Estimates, from a fitted model

Columns: ML-estimated energy gap [eV]; ML-estimated linear thermal expansion coefficient [10⁻⁶/K]
CuAg₀.₉₇Tl₀.₀₃S, 1.22 12
Sm₄SnS₄O₄, 2.26 11
CoLuSrO₄, 1.85 10
NiO₀.₅F₀.₅, 3.27 13
Cu₂GeS₂.₆O₀.₄, 1.66 10
Ni₃BaO₄, 1.92 12
Gd₀.₈₅Y₀.₁₅H₃, 2.55 14
orthorhombic Mo₂YRbS₆ (Pnma), 1.21 15
MnZnY₂O₆, 2.22 11
cubic GaAs₀.₉Sb₀.₁ (F-43m), 1.13 6.2
Mn₀.₂N₀.₈, 3.43 21
SiS₂O₆, 6.77 19
K3LiSe2O8, 5.30 37
In7GaAs8, 0.49 5.5
V₄AlSe₈, 0.18 12
CdCu2Sn0.49Ge0.51Se4 (I-42m), 1.04 9
SnCu₂BeS₄, 1.73 9
SnNiCu₂Se₃O, 1.06 10
Pr₄Si₃S₁₂, 3.07 12
CuNiC₄S₄, 1.54 13
Ca₀.₉₆Sr₀.₀₄N, 1.04 16
CsSn0.9Ge0.1Br3, 1.81 28
TlSbS3, 1.66 17
Cs₂Zn₀.₉₈Cd₀.₀₂Sn₃Te₈, 1.16 21